| crystal | symmetry | system | method | remark | result |
|---|---|---|---|---|---|
| As5GeP | P4/mmm, no. 123 | - | ML-PBEsol + SOC | - | phonon-limited resistivity at 300 K 16 μΩ cm |
| amorphous Mo60Pb20Nb20 oxide | - | - | ML-r2SCAN with HSE06's shift | a learned potential made the glass; this method failed a lab check | predicted Tauc gap 3.9 eV |
| Ge/Si0.46875Ge0.53125 on GaAs(001) | - | - | ML-HSE06 + SOC | this method failed a lab check | electron barrier from the first layer into the second -0.2 eV |
| EuIn6HfB8O24 (11-23) surface | R-3, no. 148 | - | ML-r2SCAN meta-GGA | - | surface energy 0.9 J/m2 |
| Ga2Ba4Te2Se5 | P4/mbm, no. 127 | neutral Ga monovacancy, under gallium-rich conditions | ML-r2SCAN+rVV10 | - | formation energy 3.6 eV |
| Hg0.5Zn0.5S/Al0.4375Ga0.5625As0.4375P0.5625 on GaP(001) | - | - | ML-HSE06 + SOC | this method failed a lab check | electron barrier from the first layer into the second 0.8 eV |
| B | Pnnm | C on B's site | ML-r2SCAN with HSE06 band edges | further charges may be stable | transition level above valence band (+1/0) 2.1 eV |
| a-SiO2/a-HfO2 (oxide layer: 50% Be + 50% Pd, 10.9×10¹⁴ cations/cm²) | - | - | ML-r2SCAN meta-GGA | a learned potential made the glass; this method failed a lab check; the HfO2 is largely crystalline | threshold shift -0.21 V |
| Ca2Al2O5(010) [Ima2] covered by CaTi2O4(001) [Cmcm] | - | - | ML-r2SCAN+rVV10 | this method failed a lab check | work of separation 2.1 J/m² |
| La3Bi2Sb | Immm | - | ML-r2SCAN+rVV10 | - | bulk modulus 54 GPa |
| AgGaSe2(101) [I-42d] covered by Si3N4(11-20) [P6_3/m] | - | - | ML-r2SCAN+rVV10 with HSE06 band edges | - | valence offset (film less substrate) -1.5 eV |
| Sc4TiPd5 | P4/mmm | - | ML-r2SCAN meta-GGA | - | bulk modulus 126 GPa |
| CaMn2PoAs2Se2 | C2 | - | ML-r2SCAN+U | - | formation energy -0.8 eV/atom |
| GaAgTe2 | I-42d, no. 122 | - | ML-r2SCAN meta-GGA | - | static dielectric constant 12 |
| Bi2Y2AsSe3 | P-6m2, no. 187 | - | ML-r2SCAN+rVV10 | - | predicted band gap 0.0 eV |
| Ir2TaYSb2 | I-42d, no. 122 | In-on-Ta substitution, at the chemical potential limit most favorable to the defect | ML-r2SCAN+rVV10 with HSE06 band edges | further charges may be stable | formation energy with Fermi level in mid gap 0.3 eV |
| Ru4Zr3Sc | Pmm2, no. 25 | - | ML-r2SCAN meta-GGA | - | plasma frequency 4.9 eV |
| melt-quenched amorphous Ge20Si10Sb5S49Se16 | - | - | an ML model of a learned potential | - | density 2.9 g/cm³ |
| Zn | P6_3/mmc, no. 194 | isolated Ir impurity | ML-r2SCAN meta-GGA | - | heat of solution from its element -0.5 eV |
| melt-quenched amorphous 65.2SiO2-26.1ZrO2-8.7Nb2O5 (mol%) | - | - | ML-r2SCAN+rVV10 | a learned potential made the glass | Young's modulus 68 GPa |
| Cu(001)/YOF(0001) stack | - | - | ML-r2SCAN+rVV10 with HSE06 band edges | - | electron barrier 3.0 eV |
| PtF4 | Fdd2, no. 43 | Nd-on-Pt substitution | ML-HSE06 hybrid DFT | further charges may be stable; 4f levels left out | transition level above valence band (0/-1) 0.9 eV |
| K3GeTe3 | C2/m, no. 12 | - | ML-r2SCAN meta-GGA | - | shear modulus 9 GPa |
| C(111) [Fd-3m] covered by CdSe(110) [F-43m] | - | - | ML-r2SCAN+rVV10 with HSE06 band edges | - | valence offset (film less substrate) 0.1 eV |